# Machine-learning estimates for real and hypothetical materials (not simulated directly)

When Sr in contact with AlGaN₂(10-10) is calculated with ML-r2SCAN, the interfacial energy γ is 0.31 J/m^2. We ran ML-r2SCAN on YIn4Cu18Au (space group R-3m) and found that its bulk modulus K is 127 GPa. When Al2 Cu1 P1 S2 (space group I-4m2) is calculated with ML-r2SCAN, the ΔEf is -0.88 eV per atom. When non-crystalline (La₂O₃)₀.₃₀₉(SiO₂)₀.₅₂₉(Al₂O₃)₀.₁₆₂ is calculated with ML-r²SCAN+rVV10 (remark: a learned potential made the glass), the gravimetric density is 4.45 g/cm3. We ran ML-r2SCAN on the (100) surface of Li2 N4 O12 Pd1 (space group P2₁/c) and found that its γ_surf is 0.16 J/m^2. We ran ML-HSE06 on Al3 As1 Se3 (space group P2₁) and found that its predicted energy band gap is 2.62 eV. When Zn on Cd's site in HgCd3Te4 (space group P-43m) is calculated with ML-r²SCAN+rVV10 with HSE06 band edges (remark: further charges may be stable), the (1+/0) thermodynamic transition level above the valence band edge is 0.01 eV. We ran ML-r²SCAN with hybrid band edges on a Ho₀.₈Ti₀.₂O₁.₆/4H-SiC stack (remark: a learned potential made the glass; this method failed a lab check; 4f levels left out) and found that its conduction band offset (Ho₀.₈Ti₀.₂O₁.₆ relative to 4H-SiC) is 0.07 eV. When the (0001) surface of Cu2 Ga1 Se3 (space group P3m1) is calculated with ML-r2SCAN, the WF is 5.27 eV. When Fe3 Nb2 Sb14 Sc11 (space group Pmma) is calculated with ML-r2SCAN, the intraband plasma frequency is 1.79 eV. When Na3Ge5AsO14 (space group P321) is calculated with ML-r2SCAN, the predicted energy band gap is 3.53 eV. We ran ML-r²SCAN+rVV10 on cubic KZnF₃(100) deposited on tetragonal ZrO₂(001), coincidence cell 2 (remark: this method failed a lab check) and found that its interfacial work of separation is 1.11 J/m^2. When amorphous In43Ga34Sn23 oxide is calculated with ML-r²SCAN+rVV10 (remark: a learned potential made the glass), the modulus of elasticity is 116 GPa. We ran ML-HSE06 on Ag16 Al7 B8 O32 Rh1 (space group I-4) and found that its ΔEf is -1.64 eV per atom. We ran ML-r²SCAN+rVV10 on Ge1 S5 Y2 (space group P-1) (at 300 K) and found that its isotopically pure κph is 2.29 W/m·K. When the (10-11) surface of B1 Ba3 N3 (space group P6₃/m) is calculated with ML-r²SCAN+rVV10, the γ_surf is 0.64 J/m^2.